Within ML-HSE06 + spin-orbit coupling, the Si0.09375Ge0.90625/In0.0625Ga0.9375As heterojunction, pseudomorphic on InP(001) (remark: this method failed a lab check) is found to have a hole barrier from the first layer into the second of 0.5 eV.

F on S's site in SnS in Pnma (in the growth that favours it most) was studied in ML-r2SCAN+rVV10 with HSE06 band edges (remark: further charges may be stable), where its formation energy with Fermi level in mid gap equals 0.8 eV.

Within ML-r²SCAN, the (021) surface plane of NiSe2 in Pnnm (from the bulk band edges) is found to have an ionization potential of 5.2 eV.

Within ML-r2SCAN+rVV10, P63/mmc RhTe(10-10) on Fm-3m Rh(110) (remark: this method failed a lab check) is found to have a work of separation of 2.8 J/m².

Mg0.125Zn0.875O/AlN on ZnO(10−10) was studied in ML-HSE06 + spin-orbit coupling (remark: this method failed a lab check), where its hole barrier from the first layer into the second equals 0.5 eV.

A Hf-for-La substitution (Hf_La) in La2Cu2O2TeS in P4mm was studied in ML-DD-RSH-CAM (remark: further charges may be stable), where its transition level above valence band (+1/0) equals 2.1 eV.

BaO(110) (rock salt type) with a Cr(110) overlayer was studied in ML-r2SCAN+rVV10 (remark: this method failed a lab check), where its work of separation equals 1.7 J/m².

ZrO(CO3) in P21/m was studied in ML-r2SCAN+rVV10, where its bulk modulus equals 110 GPa.

Within ML-r2SCAN+rVV10, IrBTe in C2/m is found to have a plasma frequency of 2.8 eV.

SrVF6 in R-3 was studied in ML-r2SCAN+U, where its energy of formation equals -3.5 eV per atom.

Ni2MgPb in I4/mcm was studied in ML-r²SCAN, where its estimated band gap equals 0.0 eV.

Within ML-r²SCAN, ZrScTiCu4Ge7 in P63/mmc is found to have an estimated band gap of 0.0 eV.